Properties predicted by machine learning for real and hypothetical materials.

Y<sub>2</sub>Hf<sub>12</sub>Nb<sub>6</sub>N<sub>23</sub>O<sub>12</sub> in #8 by ML-r²SCAN -> estimated band gap 0.00 eV
Ba3AuI5 in P-6m2 by ML-r2SCAN+rVV10 -> estimated band gap 2.21 eV
LaCrFe<sub>3</sub>Pt<sub>3</sub>Rh<sub>4</sub> in #51 by ML-r²SCAN -> estimated band gap 0.00 eV
CsK<sub>8</sub>Tl<sub>6</sub>Bi<sub>4</sub>Br<sub>13</sub> in #139 by ML-r²SCAN -> estimated band gap 0.40 eV
Rb<sub>2</sub>SnS<sub>3</sub> in #12 by ML-r2SCAN+rVV10 -> estimated band gap 2.65 eV
MgNiCoAgO<sub>4</sub> in #14 by ML-r2SCAN+U -> estimated band gap 1.50 eV
Sr<sub>4</sub>LaIn<sub>5</sub> in #99 by ML-r²SCAN -> estimated band gap 0.00 eV
Sc2InPbAu10 in Cmce by ML-r²SCAN -> estimated band gap 0.00 eV
PdGa5Au6 in Immm by ML-r²SCAN -> estimated band gap 0.00 eV
Bi<sub>2</sub>ScAlO<sub>6</sub> in #14 by ML-r²SCAN -> estimated band gap 3.10 eV
Al<sub>2</sub>Te<sub>5</sub> in #15 by ML-r2SCAN+rVV10 -> estimated band gap 1.23 eV
Sr3Zn2GaSbO9 in P2/m by ML-r2SCAN+rVV10 -> estimated band gap 2.16 eV
GeSiS in #17 by ML-r2SCAN+rVV10 -> estimated band gap 1.02 eV
MoFeMn2MgLiO7 in P-1, triclinic by ML-r²SCAN -> estimated band gap 0.34 eV
cubic inverse perovskite Ba<sub>3</sub>SnN by ML-r2SCAN+rVV10 -> estimated band gap 0.00 eV
Cr4Si7Te3N3 in C2 by ML-r²SCAN -> estimated band gap 0.00 eV